At the ML-r2SCAN level, Ag2GaBO4 (P-1) shows a modulus of rigidity (G) of 30.6 GPa.
According to ML-r2SCAN, Sr as a dilute alloying solute in Ta (P63/mmc) has an enthalpy of solution from the pure element of 4.23 eV.
According to ML-r2SCAN, a Sm/ZnO(000-1) Schottky junction has an interface energy of -7.10 J m-2.
According to ML-r2SCAN, Y8Hf4Sc9Ge12 (Cmmm) has a ρ(300 K) of 136 μΩ·cm.